Estimates, from a fitted model

# ML-estimated longitudinal acoustic velocity [km s⁻¹]; ML-estimated bulk modulus B [GPa]; ML-estimated H_V [HV]
Zr1.12Sb0.9Ir0.931Rh0.049 = 4.8, 158, 821
RbSb4As6 = 2.9, 24.3, 188
Ag2S0.9Se0.1 = 3.1, 60, 39.6
Cd2Si0.44Mn0.165Sn0.385Bi0.01 (Fm-3m) = 3.4, 57, 226
Zr2Bi24SbTe10 = 2.7, 41.5, 69
Pd0.94Pt0.06 (Fm-3m) = 4.5, 200, 75
Ba0.92Co4Sb7.76Ge4.24 = 4.6, 96, 635
Sr2CdSb2 = 3.5, 37.4, 244
MnAlCuSe3 (F-43m) = 4.3, 62, 239
CsIrSe2 = 3.5, 58, 256
LiTl2I3 = 2.1, 16.1, 39.2
PrBa3P3 = 3.8, 41.7, 278
BaCrRuAs2 = 4.2, 65, 453
TbRhTe = 4.2, 110, 435